Calculated results with some random noise added

silicon, Al_Si-Sn_Si complex / approximate HSE06 (remark: Al_Si–Sn_Si(0) may not be converged) / binding energy in the neutral charge state: 0.18 eV